# Predictions of a model fitted to DFT for real and hypothetical materials

Ge/AlSb₀.₄₃₇₅P₀.₅₆₂₅ heterojunction on Si₀.₃₇₅Ge₀.₆₂₅(001) by ML-HSE06 + spin-orbit coupling (remark: this method failed a lab check) → electron barrier from the first layer into the second -0.29 eV